Predictions of a model fitted to DFT for real and hypothetical materials

We ran ML-r2SCAN on a crystalline Ti$_3$Mo gate on a-HfO$_2$ (remark: a learned potential made the glass; this method failed a lab check) and found that its effective work function of the metal on the dielectric is 3.6 eV.

When a largely disordered Ca$_3$Ba gate on a-SiO$_2$ is calculated with ML-r2SCAN (remark: a learned potential made the glass; this method failed a lab check), the effective work function of the metal on the dielectric is 2.9 eV.

We ran ML-r2SCAN on crystalline Pt3Nb on amorphous HfO2 with 4.5 O/nm² between them (remark: a learned potential made the glass; this method failed a lab check) and found that its effective work function of the metal on the dielectric is 5.2 eV.

We ran ML-r2SCAN on PtNb on amorphous SiO2 (remark: a learned potential made the glass; this method failed a lab check) and found that its effective work function of the metal on the dielectric is 4.3 eV.

We ran ML-r2SCAN on a crystalline Hf$_3$WC$_4$ gate on a-HfO$_2$ (remark: a learned potential made the glass; this method failed a lab check) and found that its effective work function of the metal on the dielectric is 4.0 eV.

When Ru3Zr on amorphous HfO2 with 7 O/nm² between them is calculated with ML-r2SCAN (remark: a learned potential made the glass; this method failed a lab check), the effective work function of the metal on the dielectric is 4.5 eV.

We ran ML-r2SCAN on a ZrSi$_3$ gate on a-HfO$_2$ (remark: a learned potential made the glass; this method failed a lab check) and found that its effective work function of the metal on the dielectric is 3.8 eV.

When a crystalline W$_3$CdN$_4$ gate on a-Al$_2$O$_3$ is calculated with ML-r2SCAN (remark: a learned potential made the glass; this method failed a lab check), the effective work function of the metal on the dielectric is 4.5 eV.